| crystal | symmetry | case | method | remark | result |
|---|---|---|---|---|---|
| melt-quenched amorphous La–Si–Al–O (18.1 at.% La, 11.7 at.% Si, 7.9 at.% Al and 62.3 at.% O) | - | - | ML-DFT-r2SCAN | a learned potential made the glass | formation energy E_f -3.40 eV atom⁻¹ |
| amorphous ZrO2 with a CuTi metal gate | - | - | ML-DFT-r2SCAN | a learned potential made the glass; this method failed a lab check | effective work function 3.82 eV |
| Mn2IBr2F | No. 156 | - | ML-r2SCAN+U | - | estimated electronic band gap 2.63 eV |
| CsScGeS4 (100) surface | No. 23 | - | ML-r2SCAN+rVV10 | - | surface energy γ 0.27 J m⁻² |
| YBO2Se | No. 36 | 300 K | ML-DFT-r2SCAN | - | phonon thermal conductivity of the isotopically pure crystal 3.8 W/(m·K) |
| ZrIr2 on SiGe(001) | - | - | ML-DFT-r2SCAN | - | interfacial energy σ 0.24 J m⁻² |
| Ta8SbS | No. 99 | - | ML-r2SCAN+rVV10 | - | shear modulus 53 GPa |
| Mn4NiZn5 | No. 123 | - | ML-DFT-r2SCAN | - | bulk modulus B 104 GPa |
| YNiSn2 (131) surface | No. 63 | - | ML-DFT-r2SCAN | - | workfunction 4.09 eV |
| melt-quenched amorphous Nb–Te–La–O (16.8 at.% Nb, 10.3 at.% Te, 4.1 at.% La and 68.8 at.% O) | - | - | ML-r2SCAN with HSE06's shift | a learned potential made the glass; this method failed a lab check | estimated optical band gap E_g from the Tauc plot 3.89 eV |
| InLa2N3 | No. 36 | - | ML-HSEsol | - | E_f -0.95 eV atom⁻¹ |
| melt-quenched amorphous Si–Ba–Al–Zr–O (22.8 at.% Si, 8.8 at.% Ba, 3.3 at.% Al, 1.8 at.% Zr and 63.2 at.% O) | - | - | ML-r2SCAN with HSE06's shift | a learned potential made the glass; this method failed a lab check | estimated optical band gap E_g from the Tauc plot 6.07 eV |
| melt-quenched amorphous SiAsSeS (atomic ratio Si:As:Se:S = 5:18:61:16) | - | - | ML-DFT-r2SCAN | a learned potential made the glass | static k value 8.3 |
| amorphous S95Mg5 oxynitride with 24% N | - | - | ML-DFT-r2SCAN | a learned potential made the glass | formation energy E_f -1.65 eV atom⁻¹ |
| Sr3P4(010) [Fdd2] with a HfSiO4(101) [I4_1/amd] overlayer | - | - | ML-r2SCAN+rVV10 | this method failed a lab check | work of separation (WoS) 1.34 J m⁻² |
| Y3AlC (111) surface | No. 221 | - | ML-DFT-r2SCAN | - | workfunction 3.72 eV |
| Ca2LaKF8 | No. 139 | - | ML-DFT-r2SCAN | - | ε(0) 7.9 |
| GaN(10-10)/VNi3 interface | - | - | ML-r2SCAN with HSE06 band edges | this method failed a lab check | n-type SBH 0.78 eV |
| melt-quenched amorphous SnGeTe (atomic ratio Sn:Ge:Te = 8:15:77) | - | - | ML-r2SCAN with HSE06's shift | a learned potential made the glass; this method failed a lab check | estimated optical band gap E_g from the Tauc plot 0.41 eV |
| RbNa3Sr6P8 | No. 14 | - | ML-r2SCAN+rVV10 | - | E_f -1.00 eV atom⁻¹ |
| K5IO6 (001) surface | No. 12 | from the bulk band edges | ML-DFT-HSE06 | - | IP 3.35 eV |
| W3Se2S12 | No. 163 | - | ML-DFT-r2SCAN | - | estimated electronic band gap 1.28 eV |
| Ta3Ge | Cmcm | - | ML-DFT-r2SCAN | - | bulk modulus B 211 GPa |
| Zr2Pt6Zn | No. 12 | - | ML-DFT-r2SCAN | - | bulk modulus B 212 GPa |